| crystal | symmetry | case | method | remark | result |
|---|---|---|---|---|---|
| tetragonal V₂MoSn | P4/mmm | - | ML-r²SCAN | - | bulk modulus B 173 GPa |
| CsIr2As2 | I4/mmm | - | ML-r2SCAN+rVV10 | - | bulk modulus B 67 GPa |
| amorphous Mg0.7Nb0.3O1.45 on 4H-SiC | - | - | ML-r2SCAN with hybrid band edges | a learned potential made the glass; this method failed a lab check | ΔEc (Mg₀.₇Nb₀.₃O₁.₄₅ relative to 4H-SiC) 0.00 eV |
| Mg2Au on AlGaN2(10-10) | - | - | ML-r²SCAN | - | interfacial energy γ 0.89 J m-2 |
| rhombohedral Cu₂Ir₃ | R3̄m | - | ML-r²SCAN | - | bulk modulus B 278 GPa |
| BaHfOS2 | P4/mmm | - | ML-r²SCAN | - | shear modulus μ 66 GPa |
| monoclinic La₅Te₆ | C2/m | (101̄) slab | ML-r2SCAN+rVV10 | - | electron work function 3.13 eV |
| interface of β-AlGaO₃ with β-Al₁.₅In₀.₂₅Ga₀.₂₅O₃ (substrate: β-AlIn₀.₂₅Ga₀.₇₅O₃(010)) | - | - | an ML model of a dielectric-dependent hybrid + SOC | this method failed a lab check | ΔEc (β-Al₁.₅In₀.₂₅Ga₀.₂₅O₃ relative to β-AlGaO₃) -0.15 eV |
| amorphous SiBCH (atomic ratio Si:B:C:H = 38:33:20:9, 2.402 g/cm3) | - | - | ML-r2SCAN+rVV10 | a learned potential made the glass | formation energy per atom 0.24 eV per atom |
| TlMnSbI6 | P312 | - | ML-r2SCAN+rVV10 | - | me* 0.74 mₑ |
| Nd₂O₂Se(011̄1) covered by AlP(110), lattice match 2 | - | - | ML-r2SCAN+rVV10 | this method failed a lab check | interface separation energy 0.89 J m-2 |
| rhombohedral Mg₁₂BeS₁₃ | R3 | - | ML-r²SCAN | - | shear modulus μ 25.1 GPa |
| monoclinic P₂(OH)₃Cl | P2₁/m | (201̄) slab, from the bulk band edges | ML-HSE06 | - | ionisation energy 8.30 eV |
| PtSn₂(110)/InSe(0001) [P6₃/mmc] Schottky contact | - | - | ML-r2SCAN+rVV10 with HSE06 band edges | this method failed a lab check | electron barrier height -0.12 eV |
| amorphous B65Ta35 oxide | - | - | ML-r²SCAN | a learned potential made the glass | total dielectric constant (electronic + ionic) 8.6 |
| interface of BaSn₀.₅Ti₀.₅O₃ with BaTiO₃ (substrate: PbTiO₃(001)) | - | - | an ML model of a dielectric-dependent hybrid + SOC | this method failed a lab check | ΔEc (BaTiO₃ relative to BaSn₀.₅Ti₀.₅O₃) -1.33 eV |